{"formula": "Hg2Ni2SF6", "sg": "Fd-3m", "xc": "ML-DFT-HSE06", "predicted band gap [eV]": 2.77}
{"formula": "triclinic Ge4MgO12Yb2", "sg": "#2", "xc": "ML-DFT-HSE06", "predicted band gap [eV]": 4.86}
{"formula": "CsIn5S8", "sg": "C2/m", "xc": "ML-DFT-HSE06", "predicted band gap [eV]": 2.36}
{"formula": "K4AgWO3F7", "sg": "P21", "xc": "ML-DFT-HSE06", "predicted band gap [eV]": 2.80}
{"formula": "monoclinic NiO48Sr15Ti12Zr4", "sg": "#8", "xc": "ML-DFT-HSE06", "predicted band gap [eV]": 3.29}
{"formula": "orthorhombic P3ScSr3", "sg": "#62", "xc": "ML-G0W0 with spin-orbit coupling", "predicted band gap [eV]": 2.26}
{"formula": "tetragonal BaCa2O5Ti", "sg": "#130", "xc": "ML-DFT-HSE06", "predicted band gap [eV]": 4.58}
{"formula": "C16H20FSnO2", "sg": "C2/c", "xc": "ML-DFT-HSE06", "predicted band gap [eV]": 3.57}
{"formula": "LaYAuAs", "sg": "R3m", "xc": "ML-DFT-HSE06", "predicted band gap [eV]": 0.00}
{"formula": "monoclinic AsRuSe", "sg": "#14", "xc": "ML-G0W0 with spin-orbit coupling", "predicted band gap [eV]": 1.05}
{"formula": "triclinic C16H11ClN2OS2", "sg": "#2", "xc": "ML-DFT-HSE06", "predicted band gap [eV]": 3.10}
{"formula": "Cr3VO6", "sg": "R32", "xc": "ML-DFT-HSE06", "predicted band gap [eV]": 2.86}
{"formula": "orthorhombic AgAuO4Sc2", "sg": "#59", "xc": "ML-DFT-HSE06", "predicted band gap [eV]": 2.98}
{"formula": "hexagonal Bi7Gd3LuO48Y21", "sg": "#188", "xc": "ML-DFT-HSE06", "predicted band gap [eV]": 3.55}
{"formula": "WCr2O8", "sg": "P-3m1", "xc": "ML-DFT-HSE06", "predicted band gap [eV]": 0.92}
{"formula": "tetragonal BInSe3", "sg": "#92", "xc": "ML-evGW0", "predicted band gap [eV]": 2.32}
{"formula": "monoclinic Al2HoMo10O21Rh", "sg": "#4", "xc": "ML-DFT-HSE06", "remark": "4f levels left out", "predicted band gap [eV]": 1.76}
{"formula": "tetragonal BaCsH3RaS", "sg": "#129", "xc": "ML-DFT-HSE06", "predicted band gap [eV]": 3.02}
{"formula": "orthorhombic BKNa2O3", "sg": "#59", "xc": "ML-DFT-HSE06", "predicted band gap [eV]": 4.58}
{"formula": "monoclinic C8H6Cl2Cu2B4", "sg": "#14", "xc": "ML-DFT-HSE06", "predicted band gap [eV]": 3.05}
{"formula": "hexagonal LaS3Sb", "sg": "#190", "xc": "ML-DD-r2SCANH with spin-orbit coupling", "predicted band gap [eV]": 1.84}
{"formula": "Bi2Ge2Se5", "sg": "P-3m1", "xc": "ML-HSEsol", "predicted band gap [eV]": 0.72}
{"formula": "AgMg2F5", "sg": "Cmcm", "xc": "ML-DFT-HSE06", "predicted band gap [eV]": 4.29}
{"formula": "monoclinic CdMgS4Zn2", "sg": "#7", "xc": "ML-DFT-HSE06", "predicted band gap [eV]": 3.32}